Surrogate-model predictions

ML-r²SCAN+rVV10 predicts that Be (0001)/RbSmO2 (0001) (remark: this method failed a lab check: work of separation) has an interface separation energy of 0.46 J m⁻².

ML-r²SCAN+rVV10 predicts that Fm-3m ZrC(100) on I-43d Cu15Si4(100) has an interface separation energy of 2.75 J m⁻².

ML-r²SCAN+rVV10 gives P3112 V6C5(0001) on Fm-3m PbSe(111) (remark: this method failed a lab check: work of separation) an interface separation energy of 0.97 J m⁻².

ML-r²SCAN+rVV10 predicts that LiZn (111)/Th (111) has an interface separation energy of 1.53 J m⁻².